InP0.9375Sb0.0625/In0.3125Al0.6875As on InP(001) by ML-HSE06 with spin–orbit coupling (remark: this method failed a lab check) -> barrier height for electrons going from InP₀.₉₃₇₅Sb₀.₀₆₂₅ to In₀.₃₁₂₅Al₀.₆₈₇₅As 0.6 eV
amorphous Ta68Ti32 oxide by ML-r2SCAN+rVV10 (remark: a learned potential made the glass) -> material density 6.6 g/cm³
Sr₄Ce₉Mg₅Al₃S₂₇ (R3) by ML-r²SCAN -> me* 20 m0
Cmc2₁ Gd₃GaO₆(110)/Fm3̄m Rb₂Se(110) interface, coincidence cell 2 by ML-r2SCAN+rVV10 with HSE06 band edges (remark: 4f levels left out) -> barrier height for holes going from Gd₃GaO₆ to Rb₂Se -1.7 eV
Zr₄Ta₃CuS₁₇ (P3m1) by ML-r²SCAN -> plasma energy ħω_p 0.9 eV
P2₁/c La₂SiO₅(010)/P4̄m2 InGaSb₂(100) [zincblende (110)] interface by ML-r2SCAN+rVV10 with HSE06 band edges -> barrier height for holes going from La₂SiO₅ to InGaSb₂ -3.5 eV
amorphous B₃₃Ba₆Fe₅₀W₁₁ by ML-r²SCAN (remark: a learned potential made the glass) -> energy of formation from the elements 0.1 eV atom⁻¹
HfO₂ with a crystalline Hf₃MoY₄ metal gate by ML-r²SCAN (remark: a learned potential made the glass; this method failed a lab check) -> WF_eff 3.3 eV
amorphous As23Sc11Se49S17 by ML-r2SCAN+D3 (remark: a learned potential made the glass) -> form. energy -0.3 eV atom⁻¹
CaAgSi (P-62m) by ML-r²SCAN -> estimated energy band gap 0.0 eV
TaV₂O₆ (P1) by ML-r2SCAN+U -> hole effective mass mp* 8 m0
Fm3̄m MgO(100)/R3̄ CaSnO₃(101̄4) interface, coincidence cell 2 by ML-r2SCAN+rVV10 with HSE06 band edges -> barrier height for holes going from MgO to CaSnO₃ 0.7 eV
In₀.₃₁₂₅Al₀.₆₈₇₅As₀.₈₁₂₅P₀.₁₈₇₅/GaP₁₋ₓSbₓ (x = 0.5625), pseudomorphic on GaAs(110) by ML-HSE06 with spin–orbit coupling (remark: this method failed a lab check) -> barrier height for holes going from In₀.₃₁₂₅Al₀.₆₈₇₅As₀.₈₁₂₅P₀.₁₈₇₅ to GaP₀.₄₃₇₅Sb₀.₅₆₂₅ -0.8 eV
YTl7FeCo2Cl16 (P-1) by ML-r2SCAN+U+rVV10 -> bulk modulus B 26 GPa
In0.75Ga0.25As0.5625P0.4375/AlAs0.75Sb0.25 on GaP(110) by ML-HSE06 with spin–orbit coupling (remark: this method failed a lab check) -> barrier height for electrons going from In₀.₇₅Ga₀.₂₅As₀.₅₆₂₅P₀.₄₃₇₅ to AlAs₀.₇₅Sb₀.₂₅ 0.0 eV
P3̄m1 BaMg₂Bi₂(101̄1) with a Fm3̄m ThSe(100) overlayer, coincidence cell 2 by ML-r2SCAN+rVV10 (remark: this method failed a lab check) -> work of separation per unit area 0.7 J m⁻²
amorphous SiAlYOxNy (Si:Al:Y = 73:21:6, O:N = 63:37) by an ML model of a learned potential -> mass density ρm 2.9 g/cm³
Zr₃Cl₈ homobilayer by ML-r2SCAN+rVV10 (remark: this method failed a lab check) -> separation energy per unit area 0.22 J m⁻²
AgTaO₃/LaScₓIn₁₋ₓO₃ (x = 0.5), pseudomorphic on SrSnO₃(001) by an ML model of a dielectric-dependent hybrid with spin–orbit coupling (remark: this method failed a lab check) -> barrier height for electrons going from AgTaO₃ to LaSc₀.₅In₀.₅O₃ 2.6 eV
Hf₂TcIn (P4/mmm) by ML-r2SCAN+rVV10 -> estimated energy band gap 0.0 eV
In₀.₅Al₀.₁₈₇₅Ga₀.₃₁₂₅As/InₓGa₁₋ₓSb (x = 0.1875), pseudomorphic on InAs(001) by ML-HSE06 with spin–orbit coupling (remark: this method failed a lab check) -> barrier height for holes going from In₀.₅Al₀.₁₈₇₅Ga₀.₃₁₂₅As to In₀.₁₈₇₅Ga₀.₈₁₂₅Sb -0.6 eV
CaMoO4 (F-43m) by ML-r²SCAN (remark: without LO-TO splitting) -> maximum zone-center phonon frequency (no LO-TO splitting) 967 cm^-1
Rb₄NaLi₃O₄ (Cm) by ML-r2SCAN+rVV10 -> estimated energy band gap 2.8 eV
(0001) La₂AsF₂ surface (P3̄m1) by ML-r²SCAN -> E_vac − EF 2.1 eV
(101̄0) In₅Zn₂ surface (P6₃/mmc) by ML-r²SCAN -> surface energy per unit area 0.4 J m⁻²
In₀.₅₆₂₅Al₀.₄₃₇₅As₀.₄₃₇₅P₀.₅₆₂₅/In₀.₄₃₇₅Al₀.₅₆₂₅As₀.₇₅P₀.₂₅, pseudomorphic on InP(001) by ML-HSE06 with spin–orbit coupling (remark: this method failed a lab check) -> barrier height for holes going from In₀.₅₆₂₅Al₀.₄₃₇₅As₀.₄₃₇₅P₀.₅₆₂₅ to In₀.₄₃₇₅Al₀.₅₆₂₅As₀.₇₅P₀.₂₅ -0.1 eV
film of Al₂Zn₂O₅ on GaSb by ML-r2SCAN with hybrid band edges (remark: a learned potential made the glass; this method failed a lab check) -> ΔEc (barrier for electrons) 1.0 eV
HfO₂ with a crystalline V₃MoN₄ metal gate by ML-r²SCAN (remark: a learned potential made the glass) -> rigid work of separation 1.8 J m⁻²
SrCdI4 (Cmcm) by ML-r2SCAN+rVV10 -> estimated energy band gap 3.0 eV
MgCuGe₂Pb₂S₈ (I4̄) by ML-r2SCANh -> estimated energy band gap 0.7 eV
Ag₈Ge₃Te₄CSe₈ (Cmc2₁) by ML-r2SCAN+rVV10 -> me* 0.18 m0
Ag₂In₂O₃S (C2), tin on the indium site by ML-HSE (remark: further charges may be stable) -> (1+/0) charge transition level above the VBM 0.9 eV